# Machine-learning estimates (not simulated directly)

ML-DFT-r2SCAN run on Cu2CaGeSe4 (I-42m) finished: modulus of elasticity in shear = 11.6 GPa
ML-DFT-HSE06 run on Tb2SiO5 (P21/c) (remark: 4f levels left out) finished: estimated energy band gap = 6.57 eV
ML-DFT-r2SCAN run on Ti3ZrCa2Si3 (R-3m) finished: heat of formation = -0.57 eV atom⁻¹
ML-r2SCAN+rVV10, from the Fermi surface run on RbNa8Hg4 (I4/mmm) finished: direction-averaged plasma frequency = 3.58 eV